# Properties predicted by machine learning for known or invented materials

Crystal, Method, Remark, ΔEf [eV/atom]
Fe65B18Ge11C6 glass, ML-r²SCAN, a learned potential made the glass, 0.1